Estimated by a model fitted to DFT

With ML-predicted HSE, we obtain for Nb on In's site next to Si on In's site in bixbyite In2O3 (Ia-3) a binding energy of the complex (> 0 is attractive) for Fermi energy at mid-gap of -0.08 eV.
With ML-predicted HSE, we obtain for zirconium hopping between interstitial positions in hexagonal La₂O₃ (net charge +4) a migration barrier of 1.63 eV.
With surrogate HSE, we obtain for the sulfur–beryllium complex (S_O–Be_Hf) in monoclinic HfO₂ (P2₁/c, #14) (remark: shallow levels aren't counted) a (2+/0) transition level above the valence band of 2.52 eV.
Calculations on calcium hopping between interstitial positions in zinc-blende BN (doubly positive) with estimated HSE yield a migration barrier of 2.05 eV.